Estimates, from a fitted model

# ML-estimated band gap [eV]; ML-estimated ΔH_f [eV per atom]; ML-estimated volume per atom [Å³/atom]; ML-estimated θ_D [K]; ML-estimated total thermal conductivity [W/(m K)]
Na3In2As3 | 0.85 -0.46 25 222 1.8
EuMoO4 [I41/amd] | 2.50 -2.8 14.4 343 4.5
TbBaAsO | 1.33 -2.4 24 256 2.0
Mg2.04Al0.96O4 | 6.68 -3.1 9.7 781 10
LaCu1.25As1.46Na0.54 | 0.68 -0.9 21 277 1.8
Ga2SiPbO6 | 3.98 -2.3 12.5 394 2.4
Zn2As2S7 | 2.32 -0.37 22 243 1.7
Cs4MnCl6 | 5.41 -2.1 35 157 0.67